Compound, Space group, Functional, Cohesive energy with SOC [eV atom⁻¹]
Na3Ca2TaS6, "C2/m, No. 12", ML-DFT (r2SCAN), 4.45
Ti3RhN, "Pm-3m, No. 221", ML-DFT (r2SCAN), 6.03